Surrogate-model predictions

According to ML-predicted HSE, a substitutional P impurity at the O site adjacent to a substitutional Na impurity at the Hf site (PO–NaHf) in monoclinic HfZrO4 (hafnium zirconate) (Pc) (ordered alloy) has an E_bind for neutral defects (isolated defects minus complex) of 6.29 eV.